crystal	space group	theory	shear modulus G [GPa]
Ga1 Nb3 O6	Pma2, no. 28	ML-DFT-r2SCAN	57